Machine-learning estimates, not calculations

Fm-3m K₂Te(110) on a Pnma CaZrO₃(010) substrate was studied in ML-predicted r2SCAN+rVV10, where its interface separation energy equals 0.5 J/m2.

Within ML-predicted r2SCAN+rVV10, Pnma FeB(210) on a Cmcm YGe₃(010) substrate is found to have an interface separation energy of 2.8 J/m2.

Within ML-predicted r2SCAN+rVV10, I4/mmm MoSi2(101) on P63/mmc Ti3SiC2(0001) is found to have an interface separation energy of 4.3 J/m2.

Within ML-predicted r2SCAN+rVV10, I4/mmm Tb2O2Te(101) on P-3m1 MgBr2(0001) is found to have an interface separation energy of 0.4 J/m2.

Cmcm Ta₃N₅(110) on a Fd-3m MgAl₂O₄(111) substrate was studied in ML-predicted r2SCAN+rVV10, where its interface separation energy equals 2.4 J/m2.

P6₃/mmc Hf₃Al₃C₅(0001) on a Pm-3m RbAu(110) substrate was studied in ML-predicted r2SCAN+rVV10 (remark: this method failed a lab check: work of separation), where its interface separation energy equals 1.5 J/m2.

Pnma Co₂Si(100) on a R-3m LiPb(11-20) substrate was studied in ML-predicted r2SCAN+rVV10, where its interface separation energy equals 2.2 J/m2.

Pnma TiB(101) on a Cmcm NiB(110) substrate was studied in ML-predicted r2SCAN+rVV10, where its interface separation energy equals 6.1 J/m2.